In₂Fe₃F₁₅ in P1̄ by ML-r2SCAN+U -> elastic constant (C44) 41.6 GPa
Ta₁₀Al₆B in P3̄1m by ML-r2SCAN -> universal anisotropy index 0.170
Gd3MoO7 in P212121 by ML-r2SCAN+U -> Poisson ratio 0.284
Rb₂MgS₃ in P1̄ by ML-r2SCAN+rVV10 -> longitudinal sound speed 3.59 km/s
Ho₂InAl in I4/mmm by ML-r2SCAN -> absorption of a small sphere in water (400 to 700 nm) 13.4 μm²/μm³
Zn₁₅In in P2₁ by ML-r2SCAN -> elastic constant (C12) 56 GPa
Ba2Y2Co3Cu7Pd in P31m by ML-r2SCAN -> resistivity times mean free path along worst axis 63 ×10⁻¹⁶ Ω m²
Sr2ScNbN4 in Pmn21 by ML-r2SCAN -> mean phonon frequency 334 cm-1
BaNiAs4O12 in Pnma by ML-HSE06 -> refractive index 1.82
Sr₅ZrSi₄O₁₅ in P4/mmm by ML-r2SCAN -> hole mass (in the ab plane) 2.16 m_e
Y(NO₃)₃ in P2₁/c by ML-r2SCAN+rVV10 -> distance to the next conduction band 0.02 eV
ZnFe2O2(PO4)2 in Fddd by ML-r2SCAN+U -> magnetisation 0.196 T